crystal	space group	case	functional	remark	result
VTiZrO$_{6}$	P2$_{1}$/c	T/K = 300	ML-r2SCAN+U+rVV10	-	median phonon scattering time for heat-carrying modes 4.3 ps
YGa$_{6}$/α-Ga$_{2}$O$_{3}$ (0001) Schottky contact	-	-	ML-r2SCAN with HSE06 band edges	this method failed a lab check	p-SBH 4.23 eV